Learned estimates of DFT results for real and hypothetical materials (not first-principles results)

ML-r²SCAN with HSE06 band edges run on monoclinic Ga2O3 [C2/m], Mg_Ga defect, Δμ at the growth limit of lowest defect ΔH_f (remark: further charges may be stable) finished: formation energy with Fermi level in mid gap = 1.07 eV
ML-r²SCAN+rVV10 run on bilayer VTe2Br2 (remark: this method failed a lab check) finished: work of separation = 0.240 J/m²
ML-r²SCAN with HSE06 band edges run on 3C-SiC(110)/titanium diantimonide interface (remark: this method failed a lab check) finished: electron barrier = 0.38 eV
ML-HSE06 run on trigonal Li2BaSrAsP [P3m1] finished: estimated band gap = 1.54 eV
ML-r2SCAN run on tetragonal Hf2Ni2Si [P4/mbm] finished: plasma frequency = 3.69 eV
ML-r2SCAN run on rhombohedral GdIN2 [R3m] finished: shear modulus = 25.9 GPa
ML-r2SCAN run on tetragonal NbSn2N4(105) surface [I4/mmm] finished: work function = 4.54 eV
ML-r2SCAN run on rhombohedral YVGaO4 [R3m] finished: electronic permittivity by r2SCAN = 4.85